Surrogate-model predictions

Formula	Functional	Remark	W$_{sep}$ [J/m2]
Fd-3m ZrW2(110) on Immm Na2PtO2(001)	ML-predicted r²SCAN+rVV10	this method failed a lab check: work of separation	2.06
Ag(100) [Fm-3m]/Cu$_2$GeS$_3$(010) [Cc]	ML-predicted r²SCAN+rVV10	this method failed a lab check: work of separation	1.26
NdTe(100) [Fm-3m]/TiS$_2$(0001) [P-3m1]	ML-predicted r²SCAN+rVV10	this method failed a lab check: work of separation	1.24
SrHg(100) [Pm-3m]/CaTe(100) [Fm-3m]	ML-predicted r²SCAN+rVV10	this method failed a lab check: work of separation	0.61
LaPt$_2$(110) [Fd-3m]/Sc$_2$Se$_3$(001) [Fddd]	ML-predicted r²SCAN+rVV10	this method failed a lab check: work of separation	1.45
Ni(111) on O-ended PdCoO2(0001) (delafossite structure)	ML-predicted r²SCAN+rVV10	this method has passed no lab check, and failed one on pairs that react	3.68
FePt(001) [P4/mmm]/YCu$_5$(11-21) [P6/mmm]	ML-predicted r²SCAN+rVV10	-	3.65
BeO(10-10) [P6$_3$mc]/SrS(100) [Fm-3m]	ML-predicted r²SCAN+rVV10	-	1.21
TaB$_2$(10-12) [P6/mmm]/ScPtSb(100) [F-43m]	ML-predicted r²SCAN+rVV10	this method failed a lab check: work of separation	3.01
P6422 TaSi2(10-11) on Pbcn V2C(010)	ML-predicted r²SCAN+rVV10	-	4.2
Fm-3m Co(100) on Fm-3m Mg2Sn(111)	ML-predicted r²SCAN+rVV10	this method failed a lab check: work of separation	1.87
SrZnF$_4$(112) [I4$_1$/a]/MgBr$_2$(0001) [P-3m1]	ML-predicted r²SCAN+rVV10	-	0.24
CaS(100) [Fm-3m]/Cu$_3$VSe$_4$(100) [P-43m]	ML-predicted r²SCAN+rVV10	-	0.84
Ra(110) [Im-3m]/CuAlS$_2$(101) [I-42d]	ML-predicted r²SCAN+rVV10	this method failed a lab check: work of separation	1.05
NiAl(111) [Pm-3m]/V(100) [Im-3m]	ML-predicted r²SCAN+rVV10	-	4.32
Bi$_2$TeO$_6$(010) [Cmce]/ZrGeO$_4$(001) [I4$_1$/a]	ML-predicted r²SCAN+rVV10	-	1.37
Co$_2$MnSi(110) [Fm-3m]/SrSnO$_3$(001) [Pnma]	ML-predicted r²SCAN+rVV10	this method failed a lab check: work of separation	2.05
InBi(001) [P4/nmm]/ZnAs$_2$(100) [P2$_1$/c]	ML-predicted r²SCAN+rVV10	this method failed a lab check: work of separation	0.46
P63/mmc AuSn(10-11) on I4/mmm NbGa3(101)	ML-predicted r²SCAN+rVV10	-	2.06
NiAl(110) [Pm-3m]/TiW(110) [Fd-3m] [bcc (110)]	ML-predicted r²SCAN+rVV10	-	3.99
Ta(110) bonded to Al$_2$SiO$_5$(001)	ML-predicted r²SCAN+rVV10	this method failed a lab check: a work of adhesion's change between two substrates	1.61
Co$_2$MnSi(110) [Fm-3m]/CoGa(110) [Pm-3m]	ML-predicted r²SCAN+rVV10	-	4.36
Cmcm FeAl6(001) on Cc Cu2SiS3(010)	ML-predicted r²SCAN+rVV10	this method failed a lab check: work of separation	1.15
RbTmS$_2$(10-14) [R-3m]/Te(10-10) [P3$_1$21]	ML-predicted r²SCAN+rVV10	-	0.39